ScNi4Ge8 (I4/mmm) was studied in ML-r2SCAN, where its predicted band gap equals 0.00 eV. Within an ML model of a learned potential, amorphous As<sub>0.28</sub>Te<sub>0.63</sub>Se<sub>0.09</sub> is found to have a density of 5.41 g/cm³. Interstitial H in ThNI (P4/nmm) (in the growth that favours it most) was studied in ML-r2SCAN+rVV10 with HSE06 band edges (remark: further charges may be stable), where its formation energy with Fermi level in mid gap equals 1.32 eV. Within ML-r2SCAN+rVV10 with HSE06 band edges, TiS<sub>2</sub>/ML PdSe<sub>2</sub> (remark: this method failed a lab check) is found to have an electron barrier of 1.77 eV.